Surrogate-model predictions.

ML-DFT-r2SCAN gives rhombohedral AlLi₃SnS₈ (space group No. 160) (calculated at 300 K) an isotopically pure lattice thermal conductivity of 2.23 W/(m K).

ML-DFT-r2SCAN predicts that the Bi impurity in Pt at T = 700 K has a free energy of segregation to grain boundaries of -0.69 eV.

ML-r2SCAN+rVV10 predicts that melt-quenched amorphous Al₂O₃-SrO-HfO₂ (36.1 mol% Al₂O₃ and 27.2 mol% HfO₂, balance SrO) (remark: a learned potential made the glass) has a density of 4.85 g/cm³.

ML-r2SCAN+rVV10 gives the (112̄0) rhombohedral InGaAs₂ surface (space group No. 160) (from the bulk band edges) an ionization potential of 4.92 eV.

ML-DFT-r2SCAN predicts that the (113̄) monoclinic BiPd₂Al₃ surface (space group No. 12) has an adsorption energy of H2O by r2SCAN of -0.66 eV.

ML-DFT-r2SCAN gives a-Ni₇₃B₁₆Zr₁₁ (remark: a learned potential made the glass) a formation energy of -0.21 eV/atom.

ML-DFT-r2SCAN gives triclinic NaSr₂LiNb₂Te₂ (space group No. 1) a shear modulus of 21.5 GPa.

ML-DFT-r2SCAN gives ruthenium dissolved at low concentration in Au a heat of solution from its element of 1.41 eV.

ML-HSE06 on a learned potential's paths gives vacancy-mediated Al self-diffusion in orthorhombic GaAlN₂ (space group No. 33) (ion charge: 3, path: the easiest) a migration barrier of 2.36 eV.

ML-DFT-r2SCAN gives the neutral Ru vacancy in tetragonal Mn₇CoNiRu₇ (space group No. 123) (Ru-rich) a formation energy of 1.68 eV.

an ML model of the study of a defect (r2SCAN, against HSE06's band edges) gives Ne at an interstitial site in orthorhombic Ga₁₀Si₂O₁₉ (space group No. 36) (remark: further charges may be stable) a defect's formation energy in mid-gap, under the growth that favours it of 0.38 eV.

ML-r2SCAN+rVV10 predicts that melt-quenched amorphous Nb₂O₅-PbO-TeO₂-SiO₂ (24.2 mol% Nb₂O₅, 21.1 mol% TeO₂ and 13.7 mol% SiO₂, balance PbO) (remark: a learned potential made the glass) has a Young's modulus of 45.2 GPa.

ML-HSE06 with spin–orbit coupling predicts that the Ga₀.₄₃₇₅Al₀.₅₆₂₅N/Ga₀.₉₃₇₅In₀.₀₆₂₅N interface on GaN(0001) (remark: this method failed a lab check) has an electron barrier from the first layer into the second of -0.84 eV.

an ML model of a dielectric-dependent hybrid with spin–orbit coupling gives BaSnO3/LaGa0.5In0.5O3 on BaSnO3(001) (remark: this method failed a lab check) an electron barrier from the first layer into the second of 2.37 eV.

ML-r2SCAN+rVV10 with HSE06 band edges predicts that C2/m CuAl(001) on P4/nmm LaCuOSe(100) (remark: this method failed a lab check) has an electron barrier of 1.45 eV.

ML-DFT-r2SCAN predicts that the (101̄0) hexagonal TiTaCN surface (space group No. 186) has a surface energy of 2.43 J/m2.